Machine-learning estimates, not calculations

1. monoclinic HfO2, boron in place of one hafnium atom next to tin on the hafnium site: surrogate HSE06 (remark: shallow levels aren't counted) ε(+2/+1) − E_V 0.36 eV
2. wurtzite AlN, nearest-neighbour configuration of the C_i defect and substitutional Sn on the Al site: ML-estimated HSE06 (remark: shallow levels aren't counted) +2/+1 ionization level above the VBM 1.66 eV
3. θ-Al2O3 in C2/m, substitutional phosphorus on the oxygen sublattice next to sulfur on the oxygen site: surrogate HSE06 (remark: shallow levels aren't counted) (+1/0) level measured from the valence band maximum 3.22 eV
4. 4H-SiC, complex of a V_C vacancy and a K_i interstitial: ML-estimated HSE06 (remark: shallow levels aren't counted) transition level above valence band (0/-1) 2.17 eV